Calculated results with some random noise added

Calculations on a nearest-neighbor pair of Si at an Al site and O on the N site in 2H-AlN with approximate HSE06 yield a binding energy (positive if they attract) (O_N(+1) + Si_Al(+1) → O_N–Si_Al(+2)) of -0.89 eV.
Calculations on the first-neighbour pair formed by the Mn-on-Ga substitution and substitutional B on the Ga site in wurtzite GaN with approximate HSE06 yield a stabilization energy of the pair in B_Ga(0) + Mn_Ga(-1) → B_Ga–Mn_Ga(-1) of 0.21 eV.
Calculations on the Ba_Hf-Si_Hf pair in monoclinic HfO2 (P21/c) with approximate HSE06 (remark: the host may rearrange around Ba_Hf–Si_Hf(0); the host may rearrange around Ba_Hf(0)) yield a charge-conserving binding energy for Ba_Hf(0) + Si_Hf(0) → Ba_Hf–Si_Hf(0) of 2.08 eV.
Calculations on an Al_Si substitution paired with Ge substituting for Si in diamond cubic Si (Fd-3m) with approximate HSE06 yield a binding energy at E_F = the valence band's top of 0.2 eV.